According to ML-r2SCAN, Ca2ZnIn (P4/mmm) has an absorption cross section per particle volume (C$_{abs}$/V) for a small sphere immersed in water, 700 to 1350 nm of 6.87 μm²/μm³.